Machine-learning estimates, not calculations

Within surrogate DFT-HSE06, the Si–Cl complex (Si_O–Cl_i) in monoclinic zirconia is found to have a pairing energy (isolated defects minus complex) for Fermi level at the conduction band minimum of 0.25 eV.